Machine-learning estimates for materials that may not exist (not first-principles results):

Within ML-HSE06 + SOC, the Ge/In$_{0.1875}$Ga$_{0.8125}$As heterojunction on In$_{0.1875}$Ga$_{0.8125}$As(110) (remark: this method failed a lab check) is found to have a valence band offset ΔE$_v$ (positive if lower in In$_{0.1875}$Ga$_{0.8125}$As) of 0.60 eV. the In$_{0.375}$Al$_{0.5625}$Ga$_{0.0625}$P/GaAs heterojunction on GaSb(001) was studied in ML-HSE06 + SOC (remark: this method failed a lab check), where its valence band offset ΔE$_v$ (positive if lower in GaAs) equals -0.62 eV. the InAs$_{0.3125}$P$_{0.6875}$/CdS$_{0.3125}$Se$_{0.6875}$ heterojunction on In$_{0.5}$Al$_{0.5}$As(001) was studied in ML-HSE06 + SOC (remark: this method failed a lab check), where its valence band offset ΔE$_v$ (positive if lower in CdS$_{0.3125}$Se$_{0.6875}$) equals 0.62 eV. the AlAs$_{0.5}$P$_{0.5}$/ZnS$_{0.5}$Te$_{0.5}$ heterojunction on Zn$_{0.6875}$Cd$_{0.3125}$S(001) was studied in ML-HSE06 + SOC (remark: this method failed a lab check), where its valence band offset ΔE$_v$ (positive if lower in ZnS$_{0.5}$Te$_{0.5}$) equals -0.41 eV. the In$_{0.0625}$Al$_{0.625}$Ga$_{0.3125}$Sb/In$_{0.4375}$Al$_{0.5625}$As$_{0.5625}$Sb$_{0.4375}$ heterojunction on In$_{0.3125}$Al$_{0.6875}$As(001) was studied in ML-HSE06 + SOC (remark: this method failed a lab check), where its valence band offset ΔE$_v$ (positive if lower in In$_{0.4375}$Al$_{0.5625}$As$_{0.5625}$Sb$_{0.4375}$) equals 0.42 eV. the In$_{0.875}$Ga$_{0.125}$As/CdSe heterojunction on InP(001) was studied in ML-HSE06 + SOC (remark: this method failed a lab check), where its valence band offset ΔE$_v$ (positive if lower in CdSe) equals 0.81 eV. the In$_{0.75}$Al$_{0.25}$As/Zn$_{0.625}$Mg$_{0.375}$Se$_{0.1875}$Te$_{0.8125}$ heterojunction on AlP$_{0.25}$Sb$_{0.75}$(001) was studied in ML-HSE06 + SOC (remark: this method failed a lab check), where its valence band offset ΔE$_v$ (positive if lower in Zn$_{0.625}$Mg$_{0.375}$Se$_{0.1875}$Te$_{0.8125}$) equals 0.21 eV. Al0.625Ga0.375P/Al0.25Ga0.75As0.1875P0.8125 on GaAs(001) was studied in ML-HSE06 + SOC (remark: this method failed a lab check), where its valence band offset ΔE$_v$ (positive if lower in Al$_{0.25}$Ga$_{0.75}$As$_{0.1875}$P$_{0.8125}$) equals -0.30 eV. Within ML-HSE06 + SOC, the Si$_{0.9375}$Sn$_{0.0625}$/Si$_{0.84375}$Ge$_{0.15625}$ heterojunction on Ge(110) (remark: this method failed a lab check) is found to have a valence band offset ΔE$_v$ (positive if lower in Si$_{0.84375}$Ge$_{0.15625}$) of 0.00 eV. Within ML-HSE06 + SOC, the InP/Hg$_{0.0625}$Mg$_{0.9375}$S$_{0.6875}$Te$_{0.3125}$ heterojunction on In$_{0.25}$Ga$_{0.75}$As(001) (remark: this method failed a lab check) is found to have a valence band offset ΔE$_v$ (positive if lower in Hg$_{0.0625}$Mg$_{0.9375}$S$_{0.6875}$Te$_{0.3125}$) of 0.46 eV. Within ML-HSE06 + SOC, the In$_{0.125}$Al$_{0.75}$Ga$_{0.125}$N/GaN heterojunction on ZnO(0001) (remark: this method failed a lab check) is found to have a valence band offset ΔE$_v$ (positive if lower in GaN) of -0.37 eV. Within ML-HSE06 + SOC, the Al$_{0.6875}$Ga$_{0.3125}$N/In$_{0.0625}$Al$_{0.375}$Ga$_{0.5625}$N heterojunction on Al$_{0.0625}$Ga$_{0.9375}$N(0001) (remark: this method failed a lab check) is found to have a valence band offset ΔE$_v$ (positive if lower in In$_{0.0625}$Al$_{0.375}$Ga$_{0.5625}$N) of -0.21 eV. Within ML-HSE06 + SOC, In0.3125Ga0.6875As0.3125Sb0.6875/In0.5Ga0.5As0.375Sb0.625 on AlSb(001) (remark: this method failed a lab check) is found to have a valence band offset ΔE$_v$ (positive if lower in In$_{0.5}$Ga$_{0.5}$As$_{0.375}$Sb$_{0.625}$) of 0.07 eV. Within ML-HSE06 + SOC, InAs0.3125P0.6875/InP0.625Sb0.375 on GaP0.25Sb0.75(110) (remark: this method failed a lab check) is found to have a valence band offset ΔE$_v$ (positive if lower in InP$_{0.625}$Sb$_{0.375}$) of -0.63 eV. MgSe0.75Te0.25/Hg0.6875Cd0.3125S0.6875Te0.3125 on AlSb(001) was studied in ML-HSE06 + SOC (remark: this method failed a lab check), where its valence band offset ΔE$_v$ (positive if lower in Hg$_{0.6875}$Cd$_{0.3125}$S$_{0.6875}$Te$_{0.3125}$) equals -0.74 eV. the Si$_{0.09375}$Ge$_{0.90625}$/Si$_{0.84375}$Ge$_{0.15625}$ heterojunction on GaAs(110) was studied in ML-HSE06 + SOC (remark: this method failed a lab check), where its valence band offset ΔE$_v$ (positive if lower in Si$_{0.84375}$Ge$_{0.15625}$) equals 0.45 eV. Within ML-HSE06 + SOC, the AlAs/ZnSe heterojunction on Si$_{0.25}$Ge$_{0.75}$(001) (remark: this method failed a lab check) is found to have a valence band offset ΔE$_v$ (positive if lower in ZnSe) of 0.46 eV. GaAs0.5625Sb0.4375/Al0.25Ga0.75Sb on In0.0125Al0.9875As(001) was studied in ML-HSE06 + SOC (remark: this method failed a lab check), where its valence band offset ΔE$_v$ (positive if lower in Al$_{0.25}$Ga$_{0.75}$Sb) equals -0.44 eV. Within ML-HSE06 + SOC, the In$_{0.1875}$Al$_{0.4375}$Ga$_{0.375}$As$_{0.8125}$P$_{0.1875}$/InP heterojunction on AlSb(110) (remark: this method failed a lab check) is found to have a valence band offset ΔE$_v$ (positive if lower in InP) of 0.27 eV. In0.9375Ga0.0625As/Hg0.6875Cd0.3125Se on GaSb(110) was studied in ML-HSE06 + SOC (remark: this method failed a lab check), where its valence band offset ΔE$_v$ (positive if lower in Hg$_{0.6875}$Cd$_{0.3125}$Se) equals 0.24 eV. the In$_{0.625}$Ga$_{0.375}$As$_{0.5625}$P$_{0.4375}$/In$_{0.875}$Al$_{0.125}$As$_{0.1875}$P$_{0.8125}$ heterojunction on InAs$_{0.3125}$P$_{0.6875}$(110) was studied in ML-HSE06 + SOC (remark: this method failed a lab check), where its valence band offset ΔE$_v$ (positive if lower in In$_{0.875}$Al$_{0.125}$As$_{0.1875}$P$_{0.8125}$) equals 0.26 eV. Within ML-HSE06 + SOC, the In$_{0.75}$Al$_{0.25}$P/In$_{0.875}$Ga$_{0.125}$As$_{0.875}$P$_{0.125}$ heterojunction on In$_{0.5625}$Al$_{0.4375}$As(110) (remark: this method failed a lab check) is found to have a valence band offset ΔE$_v$ (positive if lower in In$_{0.875}$Ga$_{0.125}$As$_{0.875}$P$_{0.125}$) of -0.55 eV. Within ML-HSE06 + SOC, the Al$_{0.5}$Ga$_{0.5}$As$_{0.4375}$P$_{0.5625}$/Al$_{0.625}$Ga$_{0.375}$As heterojunction on GaP$_{0.9375}$Sb$_{0.0625}$(001) (remark: this method failed a lab check) is found to have a valence band offset ΔE$_v$ (positive if lower in Al$_{0.625}$Ga$_{0.375}$As) of -0.29 eV. Within ML-HSE06 + SOC, the Ge$_{0.875}$Sn$_{0.125}$/Si$_{0.03125}$Ge$_{0.96875}$ heterojunction on Ge(001) (remark: this method failed a lab check) is found to have a valence band offset ΔE$_v$ (positive if lower in Si$_{0.03125}$Ge$_{0.96875}$) of 0.28 eV.